Surrogate-model predictions

Within ML-r2SCAN+rVV10, the Mo-terminated trimolybdenum silicide (110) (A15 type)–strontium(001) interface (remark: this method has passed no lab check, and failed one on pairs that react) is found to have a reversible work per unit area to separate the interface into two free surfaces of 2.28 J m⁻².
SrZnF<sub>4</sub>(112) deposited on potassium tetrachloropalladate(II) (100) was studied in ML-r2SCAN+rVV10, where its work per unit area to separate the interface into two free surfaces equals 0.35 J m⁻².
P63/mmc Mo2GaC(10-12) on P-421m AgYTe2(100) was studied in ML-r2SCAN+rVV10 (remark: this method failed a lab check: work of separation), where its work per unit area to separate the interface into two free surfaces equals 1.09 J m⁻².
LiZn(111) deposited on beryllium selenide (110) was studied in ML-r2SCAN+rVV10 (remark: this method failed a lab check: work of separation), where its work per unit area to separate the interface into two free surfaces equals 0.65 J m⁻².